Q: What does ML-r²SCAN give for Ni3Ga16Sc17Y (P4/mmm, No. 123)?
A: The lowest plasmon frequency is 14.4 eV.

Q: What does ML-r²SCAN give for Mg3IrCa3 (Cmcm, No. 63)?
A: The ħω_p,min is 2.82 eV.

Task: estimate the ML-r²SCAN result for Pt3MgLa2Si4 (P-42_1m, No. 113) (remark: probably metallic, and in good metals electrons carry most of the heat).
Answer: amorphous limit of the lattice thermal conductivity 0.808 W/mK

Q: What does ML-r2SCAN+rVV10 give for K3GdI3Cl3 (R3)?
A: The gravimetric heat capacity at constant volume (298 K) is 0.322 J g⁻¹ K⁻¹.

Task: estimate the ML-r²SCAN result for GaCuCsF6 (Imma, No. 74).
Answer: splitting between the top valence band and the next same-spin band 0.647 eV

Q: What does ML-r2SCAN+U give for Cr2Mg3O8 (C222_1, No. 20)?
A: The largest sphere-integrated spin magnetic moment is 0.85 μB.

Task: estimate the ML-r²SCAN result for ErScTiO5 (Pbam) (remark: 4f levels left out).
Answer: predicted minimum direct band gap 3.64 eV

Task: estimate the ML-r2SCAN, against HSE06's band edges result for B at an interstitial site (B_i) in SiO2 (C2/c, No. 15).
Answer: trap depth of the deepest defect level, relative to the nearest band edge 3.34 eV

Q: What does ML-r²SCAN give for Ga2PbSiS6 (P1, No. 1)?
A: The r2SCAN band gap without spin-orbit coupling is 2.96 eV.

Q: What does ML-r2SCAN+rVV10 shifted to the HSE06 gap give for Rb3CuTe2 (R-3c)?
A: The ideal solar cell efficiency for a 0.5 μm thick absorber with direct absorption only is 1.9 %.

Task: estimate the ML-r²SCAN result for Al3S4 (P-1, No. 2).
Answer: mean atomic volume 19.2 Å3/atom

Q: What does ML-r2SCAN+U give for VRu2O5 (Cmcm, No. 63)?
A: The energy of the lowest non-ferromagnetic order relative to the ferromagnetic state is -6 meV per magnetic atom.

Q: What does ML-r2SCAN+rVV10 give for Se9H14Cl2OTi (P2_1, No. 4)?
A: The n-type DOS effective mass is 11.8 m0.

Q: What does ML-r²SCAN give for Lu3WO6(BO3) (P63)?
A: The hole density-of-states effective mass is 7.6 m0.

Q: What does ML-r²SCAN give for RuCaN3 (C2/m, No. 12)?
A: The largest sphere-integrated spin magnetic moment is 0.46 μB.

Q: What does ML-r²SCAN give for Fe8NbTa2Si (P3m1, No. 156)?
A: The N(E_F) with SOC is 0.68 per eV per atom.